Estimates, from a fitted model

Using In₅H₁₀N₂O₂? Its ML-estimated Poisson's ratio ν is 0.26.

ML-estimated Poisson's ratio ν of Nd₀.₄₈Tm₀.₅₂VO₄ at 300 K: 0.34